Estimates, from a fitted model

compound | ML-estimated bandgap [eV]
Tb₃FeTe₅.₄Se₀.₆, 0.19
Sn₀.₅Ca₀.₅S, 1.58
Cl₆Na₂Tc, 2.10
La1.95Ba0.05CuO4, 2.03
B₁₀O₂₁Sr₆, 6.68
Cs3Ca4P3PtO15, 3.16
Ge₂.₉₅Pb₀.₀₅I₃.₇₁O₀.₂₂, 1.57
GaNaNi₂O₄, 3.23
Ba₃K₂S₈Sn₂, 2.85
Na4Mg0.25Cd0.75Ge2Se6, 2.40
GaSb₀.₉Bi₀.₁, 0.44
KI₀.₅Br₀.₅ (No. 225), 6.28
Bi₁.₄As₀.₆S₃, 1.37
Rb₂Te₂Zn, 3.08
V2Be4O9, 3.13
BaNa₁.₄K₀.₆Si₂O₆, 5.80